Estimates from a network trained on simulations for materials that may not exist (not calculations):

[ML-r2SCAN meta-GGA] TbNiSn (space group P-62m): electron-phonon resistivity at 300 K = 32.3 μΩ-cm